Properties predicted by machine learning for possibly hypothetical materials (not first-principles results)

- IrCu5Sc6 (#71): ML-r2SCAN meta-GGA C13 76 GPa
- Cu3CrAl3Sn2 (#189): ML-r2SCAN meta-GGA CIE L* 84.5
- Sc6CS5 (C2/m): ML-r2SCAN meta-GGA reflectivity for light of wavelength 633 nm 30.9 %
- SrMnSbI (#9): ML-HSE06 hybrid DFT estimated lowest direct bandgap 1.85 eV